Estimates for ideal, clean interfaces

orthorhombic ZrGe₂(021) on a cubic LiZn(111) substrate was studied in surrogate r²SCAN+rVV10, where its work per unit area to separate the interface into two free surfaces equals 1.52 J/m^2.

AgMg(110) on SrMoO4(112) (scheelite structure) was studied in surrogate r²SCAN+rVV10 (remark: this method failed a lab check: a work of adhesion's change between two substrates), where its reversible work per unit area to separate the interface into two free surfaces equals 0.74 J/m^2.

hexagonal Hf₅Al₃N(0001) on a tetragonal CoPt(001) substrate was studied in surrogate r²SCAN+rVV10, where its work per unit area to separate the interface into two free surfaces equals 4.64 J/m^2.

Na(110) on Nb2C(01−12) (anti-CdI2 structure) was studied in surrogate r²SCAN+rVV10 (remark: this method has passed no lab check, and failed one on pairs that react), where its reversible work per unit area to separate the interface into two free surfaces equals 1.13 J/m^2.

Fm-3m Rb2Se(110) on I-42d CuAlSe2(110) was studied in surrogate r²SCAN+rVV10, where its work per unit area to separate the interface into two free surfaces equals 0.84 J/m^2.

rhombohedral MoB₂(10-11) on a trigonal TiS₂(0001) substrate was studied in surrogate r²SCAN+rVV10 (remark: this method failed a lab check: work of separation), where its work per unit area to separate the interface into two free surfaces equals 2.03 J/m^2.

α-GaGeTe(0001) on a B1 MgO(100) substrate was studied in surrogate r²SCAN+rVV10, where its work per unit area to separate the interface into two free surfaces equals 0.29 J/m^2.

TiSi₂(021) [Cmcm] on a rhombohedral MoB₂(01-12) substrate was studied in surrogate r²SCAN+rVV10, where its work per unit area to separate the interface into two free surfaces equals 2.89 J/m^2.

Within surrogate r²SCAN+rVV10, P6/mmm TiB2(0001) on Pm-3m HoTl(110) is found to have a work per unit area to separate the interface into two free surfaces of 3.59 J/m^2.

cubic ZnS(110) on a NaCl-type NdN(100) substrate was studied in surrogate r²SCAN+rVV10, where its work per unit area to separate the interface into two free surfaces equals 0.9 J/m^2.

I4/mcm Hf2Ge(101) on Cm ScAl3N4(010) [wurtzite (11-20)] was studied in surrogate r²SCAN+rVV10 (remark: this method failed a lab check: work of separation), where its work per unit area to separate the interface into two free surfaces equals 2.28 J/m^2.

cubic Fe(110) on a tetragonal Sn(110) substrate was studied in surrogate r²SCAN+rVV10, where its work per unit area to separate the interface into two free surfaces equals 2.63 J/m^2.